A fitted model's guesses (not calculations).

Task: estimate the ML-r²SCAN result for tetragonal La10CuP4Ir5Pt3 in P-4m2, No. 115.
Answer: N(EF) with SOC 0.416 per eV per atom